## Hf (space group P63/mmc, hexagonal), dilute Al impurity
ML-r2SCAN results
dissolution energy from the elemental solute: -0.63 eV

## C14H14ClNO2S (space group P-1, triclinic)
ML-r²SCAN+rVV10 results
m_e*: 7.5 m0

## Al (space group I4/mmm, tetragonal), dilute Cu impurity
ML-r2SCAN results
dissolution energy from the elemental solute: 0.01 eV

## (100) F32Pb7Rb16Zn surface (space group Pmmm, orthorhombic)
ML-r2SCAN results
surface energy per unit area: 0.19 J/m^2

## (01-1) Fe2MoO12W2 surface (space group P-1, triclinic), from the bulk band edges
ML-r²SCAN+U results
ionization potential (IP): 8.45 eV

## HfO6SnSr2 (space group Fm-3m, cubic), neutral Sr vacancy (V_Sr), strontium chemical potential at its upper limit
ML-r2SCAN results
formation energy E_f: 9.51 eV

## Ba2GeSe2Te2 (space group P21/m, monoclinic), Ni on the Ge site (Ni_Ge)
ML-HSE06 results
remark: further charges may be stable
(0/-) CTL above the VBM: 0.28 eV

## InAs0.6875P0.3125/AlSb on InAs0.5625P0.4375(001)
ML-HSE06+SOC results
remark: this method failed a lab check
VBO (first layer relative to the second layer): -0.44 eV

## Ba2Be3F12O4SSr2 (space group P-4, tetragonal)
ML-r²SCAN+rVV10 results
bulk modulus: 66 GPa

## B2V4Zn3 (space group P4/mmm, tetragonal), neutral vanadium vacancy (Vac_V), vanadium chemical potential at its upper limit
ML-r2SCAN results
formation energy E_f: 2.83 eV

## HgZnSe2 (space group C2/c), Zn on Hg's site, in the growth that favours it most
ML-r²SCAN with HSE06 band edges results
remark: further charges may be stable
midgap formation energy: 0.32 eV

## O6Ra2RuSr (space group Fm-3m, cubic), neutral O vacancy (V_O), oxygen chemical potential at its upper limit
ML-r2SCAN results
formation energy E_f: 1.82 eV

## L12 HfIr3 (100) contact on tetragonal AgIn5Se8 (001)
ML-r²SCAN+rVV10 with HSE06 band edges results
remark: this method failed a lab check
Schottky barrier to the conduction band: 0.67 eV

## CuTe–BeTe (001) interface
ML-r²SCAN with HSE06 band edges results
remark: this method failed a lab check
Schottky barrier to the conduction band: 2.14 eV

## AsGaO48Si22 (space group C2, monoclinic)
ML-r2SCAN results
static dielectric constant ε_0: 4.51

## MgMnN6Na2Ta2 (space group Cmcm, orthorhombic)
ML-HSE06 results
estimated VBM–CBM gap: 1.17 eV